As(0001)/BaSnO3(100) was studied in ML-r2SCAN+rVV10 with HSE06 band edges (remark: this method failed a lab check), where its n-type Schottky barrier equals 0.3 eV. Pnnm CuSe2(101) on P31c Si3N4(10-10) was studied in ML-r2SCAN+rVV10 with HSE06 band edges (remark: this method failed a lab check), where its n-type Schottky barrier equals 4.7 eV. Within ML-r2SCAN+rVV10 with HSE06 band edges, Ta2C(0001)/ZnSe(110) (remark: this method failed a lab check) is found to have an n-type Schottky barrier of 0.2 eV. Within ML-r2SCAN+rVV10 with HSE06 band edges, Ni3C(01-12)/Mg2Sn(110) (remark: this method failed a lab check) is found to have an n-type Schottky barrier of 0.2 eV. Within ML-r2SCAN+rVV10 with HSE06 band edges, LaRh(010)/MoO3(100) (remark: this method failed a lab check) is found to have an n-type Schottky barrier of 0.2 eV. Co2FeGa(111)/GaF3(01-12) was studied in ML-r2SCAN+rVV10 with HSE06 band edges (remark: this method failed a lab check), where its n-type Schottky barrier equals 1.1 eV. Pd(100)/tetragonal GeO2(101), coincidence cell 2 was studied in ML-r2SCAN+rVV10 with HSE06 band edges (remark: this method failed a lab check), where its n-type Schottky barrier equals 1.0 eV. PrHg(100)/CuBr(110) was studied in ML-r2SCAN+rVV10 with HSE06 band edges (remark: this method failed a lab check; 4f levels left out), where its n-type Schottky barrier equals 0.6 eV.